{"compound": "W0.76Al0.15Ge0.09O2.685 glass", "method": "ML-r2SCAN+rVV10", "remark": "a learned potential made the glass", "Young's modulus [GPa]": 39.1}
{"compound": "orthorhombic Sc11Ga11Rh4W4", "space_group": "Cmmm", "method": "ML-DFT-HSE06", "estimated band gap [eV]": 0.00}